Approximate values: calculated results with some random noise added.

Note on Hf-site Sc paired with Hf-site Si in HfO$_2$ (Pca2$_1$): (3-/2-) CTL above the VBM with approximate PBE0 is about 6.26 eV.
Result for the Fm-3m CaO(100)/I-4 Cu$_2$ZnSnS$_4$(001) interface, approximate r²SCAN+rVV10 with HSE06 band edges level, ΔE$_v$ (CaO relative to Cu$_2$ZnSnS$_4$): -2.0 eV.
We consider Mg on Hf's site next to Mg on Hf's site in monoclinic HfO2 (P21/c) (remark: the host may rearrange around Mg_Hf–Mg_Hf(+1); a lower state of Mg_Hf–Mg_Hf(+1) may be missing; the host may rearrange around Mg_Hf–Mg_Hf(0)), for which the approximate HSE06 (0/+) CTL above the VBM is 0.4 eV.
We report the approximate r2SCAN (0/+) CTL above the VBM for F-site O paired with Ca-site Y in cubic CaF$_2$ as about 1.61 eV.
Within approximate r2SCAN, the binding energy of the complex for $\mathrm{Ge_{Ga}}^{+}$ + $\mathrm{S_{O}}^{2+}$ ⇌ ($\mathrm{Ge_{Ga}}$–$\mathrm{S_{O}}$)$^{3+}$ (> 0 is attractive) for Ga-site Ge paired with O-site S in β-Ga$_2$O$_3$ (C2/m) comes to -1.49 eV.
Density functional theory with approximate r2SCAN puts the (-/0) CTL above the VBM for S on O's site next to Zr on Si's site in α-quartz SiO2 (P3221) at about 6.29 eV.
Here the ΔE$_c$ (Si$_{0.96875}$Ge$_{0.03125}$ relative to Si$_{0.46875}$Ge$_{0.53125}$) for a Si$_{0.46875}$Ge$_{0.53125}$/Si$_{0.96875}$Ge$_{0.03125}$ heterostructure, strained to Si (001) is given by approximate HSE06 + spin-orbit coupling as -0.1 eV.
The approximate r²SCAN (VASP, relaxed, spin orbit: False) result for the segregation energy E$_{seg}$ from the bulk of In for Si in plane 5 (site 1, with 4 Si as neighbours) at a contact of amorphous Ti0.50Si0.50 on Si, sample 3 is -0.6 eV.
Here the ΔE$_c$ (MoTe$_2$ relative to WSe$_2$) for MoTe2 on WSe2 is given by approximate r²SCAN+rVV10 with HSE06 band edges as about -0.5 eV.
What does approximate HSE06 give for the energy barrier for three-dimensional migration of Na migration by the interstitial mechanism in In2O3 (Ia-3, bixbyite, charge +1)? about 1.4 eV.
At the approximate HSE06 level, the binding energy of the complex for neutral defects (> 0 is attractive) for O-site F paired with Zn-site Li in InGaZnO$_4$ (P2/m, atomically ordered alloy) is 3.20 eV.
Our approximate HSE06 + spin-orbit coupling estimate of the change in electron Schottky barrier height for B substituting for Si in atomic layer 1 of the interface between amorphous Ti$_{0.50}$Si$_{0.50}$ and Si (site 1, coordinated by 2 Ti and 4 Si, sample 16) is about -0.03 eV.
With exchange and correlation described by approximate HSE06, the energy barrier for three-dimensional migration for migration of the $\mathrm{Al_{Si}}$–$\mathrm{V_{Si}}$ pair in SiC (F-43m, 3C, q=-1) (remark: The program warned of excitonic_instability at the lowest form or on the highest hop, so an electronic state may not be the lowest; At the highest saddle the closed shell isn't the lowest electronic state; If the spin changes on the way, to 2 unpaired electrons, the barrier in r2SCAN could be as low as 4.79 eV; If the spin changes on the way, to 2 unpaired electrons, the barrier in HSE06 could be as low as 5.42 eV) is about 6.6 eV.
[approximate r2SCAN] The (-/+) CTL above the VBM for a H interstitial defect in GaP is 1.41 eV.
For the metastable (2-/-) CTL below the CBM of a Ca-site vacancy paired with a H interstitial defect in cubic CaF$_2$, approximate HSE06 yields 1.1 eV.
Approximate PBE0 predicts the (3+/4+) CTL above the VBM for Mg on Al's site next to N on O's site in alpha-Al2O3 (R-3c) (remark: Mg_Al–N_O(+4) can rearrange into a lower defect; Mg_Al–N_O(+4) may not be converged) to be 1.22 eV.
Turning to Ga-site Al paired with N-site P in GaN, the approximate r2SCAN lowest obtained energy ΔE$_{min}$ at 3.23 Å defect spacing and charge 0, measured from the closest-pair configuration amounts to -0.23 eV.
